Crystal; Space group; Case; Method; Remark; Result
Ti6CrCa5; Immm, #71; -; ML-DFT (r2SCAN); -; shear modulus 20.4 GPa
junction between β-Al0.75In0.5Ga0.75O3 and β-AlGa0.75In0.25O3, pseudomorphic on β-Al0.5In0.25Ga1.25O3(001); -; -; an ML model of a dielectric-dependent hybrid + SOC; this method failed a lab check; electron barrier from the first layer into the second 0.46 eV
VTeSI2; P63mc, #186; -; ML-r2SCAN+rVV10; -; shear modulus 11.5 GPa
La3S3Br2Cl; P21, #4; -; ML-DFT (r2SCAN); -; shear modulus 23.7 GPa
junction between In0.4375Ga0.5625As0.9375Sb0.0625 and AlAs, pseudomorphic on InP(001); -; -; ML-HSE06 + SOC; this method failed a lab check; electron barrier from the first layer into the second 0.60 eV
1L SnO in contact with Hf(0001); -; -; ML-r2SCAN+rVV10; -; unrelaxed work of separation 1.58 J/m²
scheelite-type samarium arsenate; -; -; ML-hybrid DFT (HSE06); -; electronic permittivity 3.54
Rh2V3Ca; Cmcm, #63; -; ML-DFT (r2SCAN); -; bulk modulus 116 GPa
RbSc2Cl6; C2/m, #12; -; ML-r2SCAN+U and PBEsol+U; -; electronic permittivity 3.77
Ag2Cu(NO3)4; P-1, #2; -; ML-DFT (r2SCAN); -; static dielectric constant 6.9
YAuOTe; P4/nmm, #129; paired Te-on-Au and Au-on-Te antisites, charge: 0; ML-DFT (r2SCAN); -; energy to exchange two nearby atoms 3.41 eV
stannite Cu2CdSnTe4; -; v_Te^×, Te-rich; ML-DFT (r2SCAN); -; formation energy 1.75 eV
silicon nitride (Si3N4); Fd-3m, #227; Al_N, in the growth that favours it most; ML-r2SCAN with HSE06 band edges; further charges may be stable; formation energy with Fermi level in mid gap 7.47 eV
1L WSe2 in contact with AuAl2(111); -; -; ML-r2SCAN+rVV10; -; unrelaxed work of separation 0.49 J/m²
La4Zn2N; C2/m, #12; -; ML-DFT (r2SCAN); -; plasma frequency 2.52 eV
Ca2ZrSnSeO5; R3m; interstitial Zr; ML-hybrid DFT (HSE06); further charges may be stable; transition level above valence band (+1/0) 2.35 eV